Surrogate-model predictions for real and hypothetical materials (not first-principles results).

the Ba-Sr-Al compound BaSr2Al in P4mm was studied in ML-r2SCAN, where its −ε′/ε″ (633 nm) equals 0.86.
Within ML-r2SCAN, Sn3Co in Cmcm is found to have a solar absorptance at zero transmittance of 35.4 %.
Within ML-r2SCAN, the Fe-Ir-Ga compound Fe2IrGa3 in Cm is found to have an interband ε_2 at 0.5 eV of 54.
Within ML-r2SCAN, zirconium nickel arsenide (Zr2NiAs) in I4_132 is found to have a magnetic moment per atom of 0.001 μB/atom.
Gd3SnO in Pm-3m was studied in ML-r2SCAN, where its cell volume per atom equals 22.5 Å^3/atom.
Within ML-r2SCAN, tantalum zinc cobalt telluride (Ta15Zn5Co12Te8) in P-31m is found to have a 33 component of the elastic stiffness tensor in Voigt notation of 98 GPa.
Within ML-r2SCAN, vanadium ruthenium antimonide (VRu6Sb4) in P-6m2 is found to have a wavelength at the reflectance minimum of 464 nm.
lithium praseodymium silver oxide (LiPr4AgO8) in Cmmm was studied in ML-r2SCAN (remark: 4f levels left out), where its r²SCAN energy gap without spin-orbit interaction equals 1.13 eV.
Within ML-HSE06, cadmium indium oxide (Cd3In2O6) in P1 is found to have an estimated E_gap with SO coupling of 1.57 eV.
C18H8N5S2 in P2_1/m was studied in ML-r²SCAN+rVV10, where its L* (CIELAB colour) equals 46.9.
Within ML-r²SCAN+rVV10, Sr3S2Se in P-3m1 is found to have a hole effective mass in the ab plane of 0.79 m0.
Within ML-r2SCAN, AgCr2F7 in C2/c is found to have a zero-point vibrational energy (ZPVE) of 54.7 meV atom⁻¹.